Machine-learning estimates, not calculations

| Compound | Functional | Remark | Interfacial work of separation [J m⁻²] |
|---|---|---|---|
| PtGe2(010) (Pnnm)/ScAlN2(100) (Pmc2_1) [wurtzite (11-20)] | ML-predicted r2SCAN+rVV10 | this method failed a lab check: work of separation | 1.57 |
| Ru2Si(010) (Pnma)/Cu2SnTe3(010) (Imm2) | ML-predicted r2SCAN+rVV10 | - | 1.89 |
| Ag(110) (Fm-3m)/NiFe2O4(100) (Imma) [spinel (110)] | ML-predicted r2SCAN+rVV10 | this method failed a lab check: work of separation | 1.27 |
| P-6m2 TaN(10-10) on R-3m PtTe(0001) | ML-predicted r2SCAN+rVV10 | - | 0.58 |
| Tb(0001) (P6_3/mmc)/YF3(010) (Pnma) | ML-predicted r2SCAN+rVV10 | this method failed a lab check: work of separation | 0.9 |
| Cmcm Hf3AlN(010) on Fm-3m DyH2(111) | ML-predicted r2SCAN+rVV10 | - | 2.15 |
| ZnCl2(010) (Pna2_1)/GdInO3(10-10) (P6_3cm) | ML-predicted r2SCAN+rVV10 | - | 1.34 |
| Ni(100) (Fm-3m)/Ba4As2O(101) (I4/mmm) | ML-predicted r2SCAN+rVV10 | this method failed a lab check: work of separation | 1.74 |
| MgO(100) (Fm-3m)/Cu2HgSiTe4(001) (I-42m) | ML-predicted r2SCAN+rVV10 | - | 0.52 |
| AuSn4(001) (Ccce)/Mg(10-11) (P6_3/mmc) | ML-predicted r2SCAN+rVV10 | - | 1.33 |
| Fm-3m ScN(100) on I-42m Cu2CdGeTe4(001) | ML-predicted r2SCAN+rVV10 | - | 0.94 |
| TaN(100) (Fm-3m)/CrSb(10-10) (P6_3/mmc) | ML-predicted r2SCAN+rVV10 | - | 0.88 |